ML estimates for possibly hypothetical materials

compound  space group  functional  density [g/cm³]
Y12Tl4Sb3S4O  #119  ML-r2SCAN  6.6
Ba4GeTe2  I-42d  ML-r2SCAN  5.2
Ta5MoFe4  #83  ML-r2SCAN  14
Al3NiSb3O13  #2  ML-r2SCAN+U  5.8